{"formula": "Cu2CdSiSe4", "sg": "Pmn21", "case": "N on Se's site", "xc": "ML-HSE06", "remark": "further charges may be stable", "(0/-) charge transition level above the VBM [eV]": 0.33}
{"formula": "Rh2O3", "sg": "Pbcn", "case": "N on O's site", "xc": "ML-r2SCAN with HSE06 band edges", "remark": "further charges may be stable", "(0/-) charge transition level above the VBM [eV]": 1.12}
{"formula": "TiVO4", "sg": "I-4, no. 82", "case": "native vanadium interstitial", "xc": "ML-DD-RSH-CAM", "remark": "further charges may be stable", "(0/-) charge transition level above the VBM [eV]": 2.93}
{"formula": "La2Zr3O9", "sg": "P63/m, no. 176", "case": "native O interstitial (O_i)", "xc": "ML-HSE06", "remark": "further charges may be stable", "(0/-) charge transition level above the VBM [eV]": 2.00}
{"formula": "MgInF5", "sg": "C2/c, no. 15", "case": "F vacancy (V_F)", "xc": "ML-HSE06", "remark": "further charges may be stable", "(0/-) charge transition level above the VBM [eV]": 5.90}
{"formula": "MgMoO4", "sg": "P2/c, no. 13", "case": "substitutional Ni on the Mo site (Ni_Mo)", "xc": "ML-HSE06", "remark": "further charges may be stable", "(0/-) charge transition level above the VBM [eV]": 1.40}
{"formula": "GaAl2P3", "sg": "Cc, no. 9", "case": "substitutional Mg on the Al site (Mg_Al)", "xc": "ML-HSE06", "remark": "further charges may be stable", "(0/-) charge transition level above the VBM [eV]": 0.05}
{"formula": "SrCuAs", "sg": "P63/mmc", "case": "Li on Sr's site", "xc": "ML-HSE06", "remark": "further charges may be stable", "(0/-) charge transition level above the VBM [eV]": 0.01}
{"formula": "SnTe2", "sg": "P21/c, no. 14", "case": "substitutional Cr on the Sn site (Cr_Sn)", "xc": "ML-r2SCAN+rVV10 with HSE06 band edges", "remark": "further charges may be stable", "(0/-) charge transition level above the VBM [eV]": 0.60}
{"formula": "Ca6SnN2OF7", "sg": "C2, no. 5", "case": "N antisite on the F site (N_F)", "xc": "ML-HSE06", "remark": "further charges may be stable", "(0/-) charge transition level above the VBM [eV]": 0.72}
{"formula": "Mg2HgZnSe4", "sg": "I-42m", "case": "Li on Hg's site", "xc": "ML-r2SCAN+rVV10 with HSE06 band edges", "remark": "further charges may be stable", "(0/-) charge transition level above the VBM [eV]": 0.38}
{"formula": "MgSn2O3", "sg": "Pnma, no. 62", "case": "substitutional In on the Sn site (In_Sn)", "xc": "ML-r2SCAN with HSE06 band edges", "remark": "further charges may be stable", "(0/-) charge transition level above the VBM [eV]": 0.40}
{"formula": "Ge7Si25", "sg": "P1, no. 1", "case": "substitutional Al on the Ge site (Al_Ge)", "xc": "ML-HSE06", "remark": "further charges may be stable", "(0/-) charge transition level above the VBM [eV]": 0.02}
{"formula": "Ca4Al6O13", "sg": "I-43m", "case": "N on O's site", "xc": "ML-r2SCAN with HSE06 band edges", "remark": "further charges may be stable", "(0/-) charge transition level above the VBM [eV]": 3.41}
{"formula": "AgCd2AlO4", "sg": "I-42m, no. 121", "case": "Ag vacancy (V_Ag)", "xc": "ML-r2SCAN with HSE06 band edges", "remark": "further charges may be stable", "(0/-) charge transition level above the VBM [eV]": 0.88}
{"formula": "Au2InAlS4", "sg": "I-4, no. 82", "case": "Au vacancy (V_Au)", "xc": "ML-r2SCAN with HSE06 band edges", "remark": "further charges may be stable", "(0/-) charge transition level above the VBM [eV]": 0.08}
{"formula": "Sr2NF", "sg": "Fd-3m, no. 227", "case": "substitutional Li on the Sr site (Li_Sr)", "xc": "ML-r2SCAN with HSE06 band edges", "remark": "further charges may be stable", "(0/-) charge transition level above the VBM [eV]": 0.79}
{"formula": "AgGaTe2", "sg": "I-42d", "case": "As on Te's site", "xc": "ML-r2SCAN+rVV10 with HSE06 band edges", "remark": "further charges may be stable", "(0/-) charge transition level above the VBM [eV]": 0.11}
{"formula": "SrO", "sg": "Fm-3m", "case": "Li on Sr's site", "xc": "ML-DD-RSH-CAM", "remark": "further charges may be stable", "(0/-) charge transition level above the VBM [eV]": 1.86}
{"formula": "KSrYSi2O7", "sg": "P21/c, no. 14", "case": "substitutional Ag on the Si site (Ag_Si)", "xc": "ML-HSE06", "remark": "further charges may be stable", "(0/-) charge transition level above the VBM [eV]": 2.02}
{"formula": "α-Ge3N4", "case": "substitutional Ga on the Ge site (Ga_Ge)", "xc": "ML-HSE06", "remark": "further charges may be stable", "(0/-) charge transition level above the VBM [eV]": 0.80}
{"formula": "Sr2SnO4", "sg": "P21/c, no. 14", "case": "native O interstitial (O_i)", "xc": "ML-r2SCAN with HSE06 band edges", "remark": "further charges may be stable", "(0/-) charge transition level above the VBM [eV]": 2.28}
{"formula": "WMoSe2S2", "sg": "P-6m2, no. 187", "case": "substitutional Nb on the Mo site (Nb_Mo)", "xc": "ML-HSE06", "remark": "further charges may be stable", "(0/-) charge transition level above the VBM [eV]": 0.06}
{"formula": "LaOF", "sg": "R-3m, no. 166", "case": "substitutional Co on the La site (Co_La)", "xc": "ML-HSE06", "remark": "further charges may be stable", "(0/-) charge transition level above the VBM [eV]": 2.37}
{"formula": "BeSnAsP", "sg": "Cc, no. 9", "case": "substitutional Li on the Be site (Li_Be)", "xc": "ML-HSE06", "remark": "further charges may be stable", "(0/-) charge transition level above the VBM [eV]": 0.02}
{"formula": "AgAlGe2O6", "sg": "C2/c, no. 15", "case": "substitutional N on the O site (N_O)", "xc": "ML-DD-RSH-CAM", "remark": "further charges may be stable", "(0/-) charge transition level above the VBM [eV]": 2.95}
{"formula": "KAl2SbO6", "sg": "P1, no. 1", "case": "substitutional Cl on the O site (Cl_O)", "xc": "ML-r2SCAN with HSE06 band edges", "remark": "further charges may be stable", "(0/-) charge transition level above the VBM [eV]": 4.27}
{"formula": "Cu2InGaTe4", "sg": "I-4, no. 82", "case": "Cu vacancy (V_Cu)", "xc": "ML-DD-RSH-CAM", "remark": "further charges may be stable", "(0/-) charge transition level above the VBM [eV]": 0.01}
{"formula": "BiInS3", "sg": "P21/m", "case": "Ni on In's site", "xc": "ML-r2SCAN+rVV10 with HSE06 band edges", "remark": "further charges may be stable", "(0/-) charge transition level above the VBM [eV]": 0.58}
{"formula": "robinsonite (Pb4Sb6S13)", "case": "substitutional N on the S site (N_S)", "xc": "ML-r2SCAN+rVV10 with HSE06 band edges", "remark": "further charges may be stable", "(0/-) charge transition level above the VBM [eV]": 0.05}
{"formula": "RbCu2VS4", "sg": "Ama2", "case": "Si on V's site", "xc": "ML-r2SCAN with HSE06 band edges", "remark": "further charges may be stable", "(0/-) charge transition level above the VBM [eV]": 0.68}
{"formula": "GaAlAs2", "sg": "I-42d, no. 122", "case": "substitutional C on the As site (C_As)", "xc": "ML-HSE06", "remark": "further charges may be stable", "(0/-) charge transition level above the VBM [eV]": 0.03}